Task: estimate the ML-r2SCAN result for La8PdAg2 (C2/m).
Answer: least unscreened plasma energy over polarisations 2.12 eV